Q: What does ML-r2SCAN+rVV10 give for glassy Ge45Sb32Te23 (remark: a learned potential made the glass)?
A: The modulus of elasticity in tension is 39 GPa.

Q: What does ML-DFT (r2SCAN) give for Pt3Nb on amorphous Al2O3 (remark: a learned potential made the glass)?
A: The W_sep (unrelaxed) is 1.7 J/m².

Q: What does ML-hybrid DFT (HSE06) give for Ge2MoO6 (P-42m, no. 111)?
A: The estimated E_gap is 1.7 eV.

Task: estimate the ML-r2SCAN on a learned potential's paths result for Sn migration by the vacancy mechanism in YSn5 (P6/mmm) (path: the easiest).
Answer: migration barrier 0.2 eV

Q: What does ML-DFT (r2SCAN) give for Pd5Cu2Au (Immm, no. 71)?
A: The E_f is -0.1 eV atom⁻¹.

Q: What does ML-DFT (r2SCAN) give for a-Fe64Mo18Si18 (remark: a learned potential made the glass)?
A: The formation energy is 0.0 eV atom⁻¹.

Q: What does ML-hybrid DFT (HSE06) give for Sn on Bi's site in SrBiO2Br (Cmcm) (remark: further charges may be stable)?
A: The (0/1−) thermodynamic transition level above the valence band edge is 2.0 eV.

Task: estimate the ML-DFT (r2SCAN) result for CaHfAg2 (P4/mmm, no. 123).
Answer: plasma frequency 4.3 eV

Q: What does ML-DFT (r2SCAN) give for Ga and Pd on each other's sites in Ca2Pd2Ga (C2/c) (charge: 0)?
A: The formation energy of a close antisite pair is 1.0 eV.

Q: What does ML-PBE0 give for a neutral O vacancy (V_O) in Li3NO4 (Pmn21, no. 31) (μ_O at the O-rich limit)?
A: The defect formation enthalpy ΔHf is 2.3 eV.

Task: estimate the ML-DFT-PBEsol result for Zr2TiNb6Pb (Pmma, no. 51).
Answer: G-modulus 32 GPa

Q: What does ML-DFT (r2SCAN) give for Y4Al6O15 (P-42m, no. 111)?
A: The bulk modulus K is 169 GPa.

Q: What does ML-DFT (r2SCAN) give for Mg4Al3Sn (Pmm2)?
A: The bulk modulus K is 52 GPa.

Q: What does ML-r2SCAN+rVV10 give for Pm-3m KMgF3 (110)/Fd-3m Ge (100), lattice match 2 (remark: this method failed a lab check)?
A: The work of separation W_sep is 0.5 J/m².

Task: estimate the ML-DFT (r2SCAN) result for Ca4AuAl (P21/m).
Answer: E_f -0.4 eV atom⁻¹

Q: What does ML-DFT (r2SCAN) give for Zr5Au4P4 (I4/m, no. 87)?
A: The E_f is -1.0 eV atom⁻¹.

Q: What does an ML model of a learned potential give for amorphous Si41Y36Sc23 oxide?
A: The mass density (ρ) is 3.8 g/cc.

Task: estimate the ML-DFT (r2SCAN) result for a stack with a mixed oxide of boron (75%) and yttrium (25%) between amorphous SiO2 and amorphous HfO2 (remark: a learned potential made the glass; this method failed a lab check; the HfO2 is largely crystalline).
Answer: threshold voltage shift -0.23 V

Task: estimate the ML-r2SCAN+rVV10 with HSE06 band edges result for K (110) deposited on Zr-terminated CaZrO3 (010).
Answer: φBn 0.7 eV

Q: What does ML-r2SCAN+rVV10 give for MoAu5As4 (R-3, no. 148)?
A: The E_f is 0.1 eV atom⁻¹.

Q: What does ML-r2SCAN+rVV10 with HSE06 band edges give for Fm-3m Co2MnGa (100) on an I-43d Th3P4 (100) substrate (remark: this method failed a lab check)?
A: The φBn is -0.1 eV.

Task: estimate the ML-r2SCAN+U result for the Ra3Fe4Si2Ge4O21 (10-1) surface (C2, no. 5) (from the bulk band edges).
Answer: valence band maximum below the vacuum level 6.9 eV

Q: What does ML-DFT (r2SCAN) give for Ta2CBi2 (P-3m1, no. 164)?
A: The G-modulus is 24 GPa.

Q: What does ML-DFT (r2SCAN) give for NaCu2MgO2(SeO4)2 (P1, no. 1)?
A: The hole mass is 8 m0.